Estimated by a model fitted to DFT

Compound & Method & Remark & Work of separation [J/m²] \\
\hline
Pbcn V2C(010) on Fm-3m Pt(111) & ML-r2SCAN+rVV10 & - & 5.19 \\
Pm-3m Ni3Ge(111) on Fm-3m Xe(111) & ML-r2SCAN+rVV10 & this method failed a lab check: work of separation & 0.3 \\
tetragonal Nb$_5$Ge$_3$ (101)/rhombohedral B$_6$P (01-12) & ML-r2SCAN+rVV10 & this method failed a lab check: work of separation & 3.66 \\
cubic LaSe (100)/hexagonal Pt$_2$B (10-10) & ML-r2SCAN+rVV10 & - & 2.55 \\
tetragonal BAsO$_4$ (100)/β-BeO$_2$H$_2$ (001) & ML-r2SCAN+rVV10 & - & 0.69 \\
Ruddlesden-Popper Ba$_2$ZrS$_4$ (001)/cubic GaAs (100) & ML-r2SCAN+rVV10 & - & 0.62 \\
P63/mmc Mg(10-11) on P63/mmc Ta2GaC(0001) & ML-r2SCAN+rVV10 & - & 2.91 \\
hexagonal NiSb (10-11)/L12 NbRh$_3$ (110) & ML-r2SCAN+rVV10 & - & 3.31 \\
cubic NdB$_6$ (111)/tetragonal BaNb$_4$O$_6$ (001) & ML-r2SCAN+rVV10 & - & 1.15 \\
bcc W (110)/hexagonal AlB$_2$ (10-12) & ML-r2SCAN+rVV10 & - & 4.09 \\
hexagonal C (0001)/cubic BaZrO$_3$ (100) & ML-r2SCAN+rVV10 & this method failed a lab check: work of separation & 0.53 \\
I4/m Nb4N5(001) on Pm-3m TmAu(100) & ML-r2SCAN+rVV10 & - & 3.23 \\
cubic HfC (100)/tetragonal Zr$_3$Te (110) & ML-r2SCAN+rVV10 & - & 2.95 \\
film of K (110) on Si-ended W$_5$Si$_3$ (110) & ML-r2SCAN+rVV10 & this method has passed no lab check, and failed one on pairs that react & 1.04 \\
cubic ZrRh$_3$ (100)/tetragonal W$_2$B (001) & ML-r2SCAN+rVV10 & - & 6.5 \\
cubic Fe$_4$N (100)/cubic LaMg (100) & ML-r2SCAN+rVV10 & - & 2.62 \\
hexagonal Ti (0001)/matlockite-type PbBrF (001) & ML-r2SCAN+rVV10 & this method failed a lab check: work of separation & 1.36 \\
C2/m NbAs2(10-1) on P63/mmc Mo2GaC(0001) & ML-r2SCAN+rVV10 & - & 3.22 \\
B2 YAg (100)/trigonal MgCl$_2$ (0001) & ML-r2SCAN+rVV10 & this method failed a lab check: work of separation & 0.33 \\
hexagonal Y$_5$Ge$_3$ (10-10)/tetragonal TiAlN$_2$ (001) [rock salt (100)] & ML-r2SCAN+rVV10 & - & 1.7 \\
hcp Os (10-10)/cubic K$_2$Pt (111) & ML-r2SCAN+rVV10 & this method failed a lab check: work of separation & 1.8 \\
β-ZrMo$_2$O$_8$ (20-1)/trigonal CaI$_2$ (0001) & ML-r2SCAN+rVV10 & - & 0.27 \\
tetragonal NbPd$_3$ (112)/hexagonal Hf (10-11) & ML-r2SCAN+rVV10 & - & 4.26 \\
P42/mnm MnF2(100) on F-43m SiC(100) & ML-r2SCAN+rVV10 & - & 1.78 \\